| compound | space group | system | functional | remark | result |
|---|---|---|---|---|---|
| cubic MoTaBa2O6 | Fm-3m, #225 | - | ML-r²SCAN+U and HSE06 | - | ion-clamped dielectric constant 5.3 |
| Tl(0001) on BaF2(111) (fluorite structure) | - | - | ML-r²SCAN+rVV10 with HSE06 band edges | - | E_c − E_F at the interface 3.0 eV |
| VN/InAs(100) stack | - | - | ML-r2SCAN meta-GGA | - | interface energy 0.9 J m⁻² |
| P4/nmm AgLaOS(001) on I4/mmm Ba2PbO4(001) | - | - | ML-r²SCAN+rVV10 with HSE06 band edges | - | valence-band offset (AgLaOS minus Ba2PbO4) 1.2 eV |
| orthorhombic NbCu2KSe4 | Ama2, #40 | vanadium-on-Nb substitution | ML-HSE06 hybrid DFT | further charges may be stable | (1+/0) defect level above the top of the valence band 0.0 eV |
| orthorhombic ZnSb(010) on top of cubic Si(100) | - | - | ML-r²SCAN+rVV10 | this method failed a lab check | work of separation per unit area 1.5 J m⁻² |
| non-crystalline germanium-antimony-sulfur (6 at.% Ge, 11 at.% Sb and 83 at.% S) | - | - | ML-r²SCAN+rVV10 | a learned potential made the glass | density ρ 2.7 g/cm3 |
| InAs/In0.5Al0.25Ga0.25As0.5625Sb0.4375 heterojunction, (110) orientation, at the in-plane lattice constant of InP | - | - | ML-HSE06 + SOC | this method failed a lab check | valence-band offset (InAs minus In0.5Al0.25Ga0.25As0.5625Sb0.4375) -0.2 eV |